Estimates for ideal, clean interfaces

Task: estimate the estimated r2SCAN+rVV10 result for half-Heusler HoAuSn(110) on a cubic NaCl(100) substrate.
Answer: work of separation W_sep 0.47 J m-2

Q: What does estimated r2SCAN+rVV10 give for tetragonal Mo3B2(100) on a chalcopyrite ZnSnSb2(100) substrate (remark: this method failed a lab check: work of separation)?
A: The work of separation W_sep is 2.68 J m-2.

Task: estimate the estimated r2SCAN+rVV10 result for tetragonal FeF2(001) on a rock-salt LuN(100) substrate.
Answer: work of separation W_sep 2.17 J m-2

Task: estimate the estimated r2SCAN+rVV10 result for hexagonal Ru7B3(10-10) on an A15 Nb3Au(100) substrate.
Answer: work of separation W_sep 5.08 J m-2

Q: What does estimated r2SCAN+rVV10 give for tetragonal Fe2B(001) on a rhombohedral NdAlO3(01-12) substrate (remark: this method failed a lab check: work of separation)?
A: The work of separation W_sep is 2.1 J m-2.

Task: estimate the estimated r2SCAN+rVV10 result for P4/nmm ZrSiS(001) on I23 Bi12GeO20(100) (remark: this method failed a lab check: work of separation).
Answer: work of separation W_sep 0.67 J m-2

Task: estimate the estimated r2SCAN+rVV10 result for Ce(111) bonded to diamond-type C(110) (remark: this method failed its lab check).
Answer: work of separation W_sep 4.46 J m-2

Q: What does estimated r2SCAN+rVV10 give for orthorhombic Ru5Si3(010) on a rock-salt HoS(100) substrate?
A: The work of separation W_sep is 2.46 J m-2.

Q: What does estimated r2SCAN+rVV10 give for tetragonal Sn(100) on a rhombohedral Sb(01-15) substrate?
A: The work of separation W_sep is 0.61 J m-2.

Q: What does estimated r2SCAN+rVV10 give for cubic Ir(110) on an orthorhombic Ca3SiO(100) substrate (remark: this method failed a lab check: work of separation)?
A: The work of separation W_sep is 2.95 J m-2.

Task: estimate the estimated r2SCAN+rVV10 result for orthorhombic Cu3Sn(001) on a D03 LaMg3(100) substrate.
Answer: work of separation W_sep 2.05 J m-2

Task: estimate the estimated r2SCAN+rVV10 result for B2 TbMg(110) on a perovskite GdGaO3(001) substrate (remark: this method failed a lab check: work of separation).
Answer: work of separation W_sep 2.04 J m-2

Q: What does estimated r2SCAN+rVV10 give for X1-La2SiO5(100) on a scheelite-type SrZnF4(112) substrate?
A: The work of separation W_sep is 1.36 J m-2.

Q: What does estimated r2SCAN+rVV10 give for orthorhombic TiGe2(010) on a rhombohedral MgPdF6(0001) substrate (remark: this method failed a lab check: work of separation)?
A: The work of separation W_sep is 3.15 J m-2.

Task: estimate the estimated r2SCAN+rVV10 result for trigonal Ta2C(01-11) on a delafossite PtCoO2(0001) substrate.
Answer: work of separation W_sep 6.03 J m-2

Q: What does estimated r2SCAN+rVV10 give for Pm-3m TbHg(110) on R-3c Ni3C(11-23)?
A: The work of separation W_sep is 3.46 J m-2.

Task: estimate the estimated r2SCAN+rVV10 result for cubic LaCd(110) on a hexagonal AuSn(10-11) substrate.
Answer: work of separation W_sep 2.21 J m-2

Task: estimate the estimated r2SCAN+rVV10 result for cubic NiMnSb(110) on an orthorhombic Si2CN4(100) substrate (remark: this method failed a lab check: work of separation).
Answer: work of separation W_sep 1.3 J m-2

Task: estimate the estimated r2SCAN+rVV10 result for fcc Ag(111) on a trigonal CaSb2O6(11-20) substrate (remark: this method failed a lab check: work of separation).
Answer: work of separation W_sep 1.09 J m-2

Task: estimate the estimated r2SCAN+rVV10 result for tetragonal CdSnP2(100) on a monoclinic Ga2O3(100) substrate.
Answer: work of separation W_sep 0.32 J m-2

Q: What does estimated r2SCAN+rVV10 give for tetragonal Cr5B3(101) on a cubic Si(110) substrate (remark: this method failed a lab check: work of separation)?
A: The work of separation W_sep is 4.22 J m-2.

Task: estimate the estimated r2SCAN+rVV10 result for tetragonal Ti3Ge(110) on a fcc Au(110) substrate.
Answer: work of separation W_sep 3.18 J m-2

Q: What does estimated r2SCAN+rVV10 give for cubic VH2(111) on a rhombohedral Ti2O3(0001) substrate?
A: The work of separation W_sep is 1.8 J m-2.

Task: estimate the estimated r2SCAN+rVV10 result for rhombohedral CsGeI3(11-20) on a 4H SiC(10-10) substrate.
Answer: work of separation W_sep 1.01 J m-2